# Predictions of a model fitted to DFT for possibly hypothetical materials (not first-principles results)

Ba2Cu2NpO5 (space group C2/m); ML-r2SCAN and HSE06; static dielectric constant ε_0: 14.2
AgMnAlTe3 (space group Cm, no. 8); ML-r2SCAN+rVV10 and PBEsol+U; static dielectric constant ε_0: 10.0